{"compound": "ruthenium aluminide (110) on iridium monosilicide (010)", "method": "ML-r2SCAN+rVV10", "remark": "this method failed a lab check", "work of separation [J m-2]": 4.19}
{"compound": "trigonal Na2TiF6 (sodium fluorotitanate)", "space_group": "P-3m1, no. 164", "method": "ML-DFT-r2SCAN", "bulk modulus B [GPa]": 43.9}